Estimates for ideal, clean interfaces

crystal & functional & remark & result \\
\hline
Pm3̄m YPd₃(111) deposited on P6̄m2 WC(112̄0) & surrogate r2SCAN+rVV10 & - & ideal work of separation (W_sep) 4.02 J/m² \\
P4₁32 Ta₃Al₂C(110) deposited on Pnma P₂O₅(100) & surrogate r2SCAN+rVV10 & this method failed a lab check: work of separation & ideal work of separation (W_sep) 0.89 J/m² \\
I4/mmm NbPd3(112) on Cmmm Ta5B6(010) & surrogate r2SCAN+rVV10 & - & ideal work of separation (W_sep) 4.94 J/m² \\
I4/mcm V5Si3(101) on Fm-3m Ag(110) & surrogate r2SCAN+rVV10 & - & ideal work of separation (W_sep) 2.28 J/m² \\
F4̄3m ScPtSb(110) deposited on P4̄m2 AlGaAs₂(100) [zincblende (110)] & surrogate r2SCAN+rVV10 & - & ideal work of separation (W_sep) 1.33 J/m² \\
C2/m HgCdO₂(100) deposited on P2₁/m V₂O₅(001) & surrogate r2SCAN+rVV10 & - & ideal work of separation (W_sep) 0.55 J/m² \\
P6₃/mmc Cd(101̄1) deposited on Im3̄m W(100) & surrogate r2SCAN+rVV10 & - & ideal work of separation (W_sep) 3.03 J/m² \\
Al(001) on RuB₂(210) (ruthenium diboride type) & surrogate r2SCAN+rVV10 & this method has passed no lab check, and failed one on pairs that react & separation work 2.75 J/m² \\
P63/mmc Os(10-10) on Pnma Cr3C2(001) & surrogate r2SCAN+rVV10 & - & ideal work of separation (W_sep) 6.02 J/m² \\
Fm3̄m Pt(111) deposited on Fm3̄m Co₂FeAl(100) & surrogate r2SCAN+rVV10 & - & ideal work of separation (W_sep) 4.89 J/m² \\
Fm3̄m RbCl(100) deposited on P4/nmm BaHBr(001) & surrogate r2SCAN+rVV10 & - & ideal work of separation (W_sep) 0.34 J/m² \\
Fm3̄m Rb₂TeCl₆(110) deposited on P4₂/nmc ZrO₂(100) & surrogate r2SCAN+rVV10 & - & ideal work of separation (W_sep) 0.35 J/m² \\